Estimates, from a fitted model

For each compound: ML-estimated band gap [electron volts]; ML-estimated Debye characteristic temperature [kelvin]
Cd₃AsSe₄Br | 2.18 171
Sc₂MnS₃.₉₅Te₀.₀₅ | 2.35 346
Ge₂Co₃S₂ | 0.49 409
Bi₁.₉₉Cr₀.₀₁Te₃ | 0.16 160
In₀.₀₁Ga₂.₉₉SiAg₃Se₈ | 2.20 202
mercury dihydride | 3.70 134
La2LuClO4 | 5.11 318
Cs₃Pr₅Tl₂Cd₃Te₁₃ | 1.50 137
CuAl₀.₂₁Ga₀.₇₉Te₂ | 1.41 227
Ga₀.₀₅Al₀.₉₅N | 5.88 926
KRbO | 2.70 218
Sn₀.₁₃Ge₀.₈₇S | 1.50 256
Cu₅Pb₂O₆ | 1.21 238
NdSb0.22Te1.78 | 0.56 207
Mn₀.₁Al₀.₉N (P6₃mc, #186) | 5.06 831
Cs2Pt0.3Pd0.7O3 | 1.39 182
BrHoO | 5.61 234
Sb₈.₁Bi₀.₉Br₂ | 0.50 167
SnCr₀.₂₈Bi₁.₇₂Te₄ | 0.18 154
TlTe₂ | 0.55 128
Cs₃NiBr₅ | 2.07 114
palladium monochloride | 1.51 171
K₂Al₈Se₁₃ | 3.33 215
GaSe₀.₁Te₀.₉ | 1.57 185